- CoB₄O₇ in P2₁/m: ML-r2SCAN+U and HSE06 optical dielectric constant 3.16
- CsRbIn2NbO5(AsO4) in P-1: ML-r2SCAN ion-clamped dielectric constant (r²SCAN) 3.10
- Bi2B8MoO7 in C2/c: ML-r2SCAN+U optical dielectric constant 6.65
- Ta₃InMgHgTl₂O₁₄ in P1̄: ML-r2SCAN ion-clamped dielectric constant (r²SCAN) 5.57
- BeMg₄Si₁₀O₂₅ in Ccc2: ML-r2SCAN optical dielectric constant 2.22
- CdPbS₂ in Pnma: ML-r2SCAN and r2SCAN+rVV10 optical dielectric constant 7.96
- Mn₂SiCaO₆ in R3: ML-HSE06 optical dielectric constant 5.33
- YO(NO3) in Pcca: ML-r2SCAN0 optical dielectric constant 2.94
- FeInNa₂TeO₄F₅ in P2₁/m: ML-HSE06 optical dielectric constant 2.67
- BiSeI in Pnma: ML-HSE06 optical dielectric constant 9.1
- YMg6CoCu3O12 in Ima2: ML-HSE06 optical dielectric constant 4.02
- Mo₄Gd₄SiO₂₀ in I4₁/a: ML-HSE06, on the structure from r2SCAN optical dielectric constant 3.92
- CdCa₃O₄ in R3̄m: ML-r2SCAN optical dielectric constant 3.87
- Ca3B2O6 in R-3: ML-r2SCAN ion-clamped dielectric constant (r²SCAN) 2.93
- SnLi₂O₃ in C2/c: ML-r2SCAN ion-clamped dielectric constant (r²SCAN) 3.48
- Mn₅Sr₆O₁₆ in Cmce: ML-r2SCAN+U and HSE06 optical dielectric constant 4.60
- Fe₈Zn₃CuO₁₆ in C2: ML-HSE06 optical dielectric constant 4.87
- TaBiCa₂O₆ in Pc: ML-r2SCANh optical dielectric constant 4.36
- CdBeSe2 in I-42d: ML-r2SCANh optical dielectric constant 5.92
- GaZn₃B₆AsO₁₂ in R3m: ML-HSE06 optical dielectric constant 3.43
- BaV2S4 in I4/mmm: ML-r2SCAN optical dielectric constant 9.4
- As₂Te₃ in P2₁/c: ML-r2SCAN and r2SCAN+rVV10 optical dielectric constant 14.2
- ULi₇O₆ in R3: ML-r2SCAN+U and HSE06 optical dielectric constant 3.21
- PdAg₂Li₂BaF₁₆ in P1: ML-HSE06 optical dielectric constant 2.92
- C₄H₅LiO₂ in C2/c: ML-HSE06 optical dielectric constant 2.50
- NiO₆ in C2/c: ML-HSE06 optical dielectric constant 3.47
- AsNO₅ in P2₁2₁2₁: ML-r2SCAN optical dielectric constant 3.04
- Hg₂CuGaAs₃Cl₅ in C2/c: ML-r2SCAN optical dielectric constant 5.64
- NaBiSiS4 in P4/nnc: ML-HSE06 optical dielectric constant 6.02
- TiK₂F₆ in P6₃mc: ML-HSE06 optical dielectric constant 2.11
- TlFeP₂O₈ in C2/m: ML-HSE06 optical dielectric constant 3.52
- V₂PbSrO₇ in Cc: ML-r2SCAN ion-clamped dielectric constant (r²SCAN) 4.15